Approximate values: calculated results with some random noise added.

The value we adopt for the approximate HSE06 + spin-orbit coupling valence band lineup (Al₀.₇₅Ga₀.₂₅As₀.₈₇₅P₀.₁₂₅ measured from GaAs) of the Al₀.₇₅Ga₀.₂₅As₀.₈₇₅P₀.₁₂₅/GaAs heterojunction grown on GaAs(110) is -0.5 eV.
Using approximate HSE06, we find that the metastable (+/0) donor level below the conduction band for a complex of a fluorine dopant on an oxygen site and a native oxygen interstitial in cubic O₃Y₂ (Ia3̄) (remark: the host may rearrange around F_O–O_i(+1); the host may rearrange around F_O–O_i(0)) is 3.7 eV.
Turning to niobium-vacancy-assisted migration of niobium-site chromium in Nb, the approximate r2SCAN formation energy of a vacancy amounts to about 2.93 eV.
For a system consisting of a complex of a magnesium dopant on an aluminum site and an yttrium dopant on an aluminum site in α-Al₂O₃ (R3̄c), the approximate r2SCAN (+/0) donor level above the valence band is -0.27 eV.
Evaluating the conduction band lineup (In₀.₀₆₂₅Ga₀.₉₃₇₅As₀.₉₃₇₅P₀.₀₆₂₅ measured from In₀.₁₈₇₅Al₀.₃₁₂₅Ga₀.₅As) for the In₀.₁₈₇₅Al₀.₃₁₂₅Ga₀.₅As/In₀.₀₆₂₅Ga₀.₉₃₇₅As₀.₉₃₇₅P₀.₀₆₂₅ heterojunction grown on GaAs(001) with approximate HSE06 + spin-orbit coupling gives -0.1 eV.
The impurity segregation energy (interface minus bulk Si₀.₅Ge₀.₅) that approximate r2SCAN assigns to Be substituting for Ge or Si at the Si₀.₅Ge₀.₅/Si(001) heterointerface (0.84·10¹⁴ at./cm²) (remark: the alloy is an ordered stand-in) is about 0.1 eV.
Entry for Geᵢ migration in α-quartz O₂Si (P3₂21, charge state +2): approximate r2SCAN migration energy along [0 0 1] = about 0.2 eV.
Q: What is the approximate HSE06 + spin-orbit coupling conduction band lineup (In₀.₅Al₀.₅As measured from InAs₀.₅P₀.₅) for the InAs₀.₅P₀.₅/In₀.₅Al₀.₅As heterojunction grown on InP(001)? A: 0.6 eV.
For a system consisting of copper-vacancy-assisted migration of copper-site gold in Cu, the approximate r2SCAN Arrhenius activation energy for diffusion is 1.31 eV.
The value we adopt for the approximate r2SCAN (-/2-) double acceptor level above the valence band of Si on Hf's site next to Ta on Hf's site in HfZrO4 (Pc, an ordered alloy) (remark: some electrons of Si_Hf–Ta_Hf(-2) may be the host's own) is 4.39 eV.
[approximate r2SCAN] The interfacial segregation energy (Si bulk reference) for C substituting for Ge or Si at the Si₀.₇₅Ge₀.₂₅/Si(110) heterointerface (0.6·10¹⁴ at./cm²) (remark: the alloy is an ordered stand-in) is about -0.04 eV.
The metastable (+/0) donor level above the valence band for W on Hf's site next to interstitial O in HfZrO4 (Pc, an ordered alloy), according to approximate HSE06, is 0.84 eV.
The table lists the approximate HSE06 E_bind (neutral defects, > 0 is attractive) for a complex of a boron dopant on a magnesium site and a lithium dopant on a magnesium site in MgO as about 6.2 eV.
The predicted E_bind ((O(C)–V(C))⁺ from O(C)⁺ + V(C)⁰, > 0 is attractive) for O on C's site next to a vacancy of C in 3C-SiC (F-43m), using approximate HSE06, is 1.53 eV.
Checked the approximate r2SCAN E(dopant in Al₀.₂₅Ga₀.₇₅As) − E(dopant in GaAs) for Al- or Ga-site Mg at the Al₀.₂₅Ga₀.₇₅As-on-GaAs(001) interface (1.56·10¹⁴ at./cm²) and got 0.0 eV.
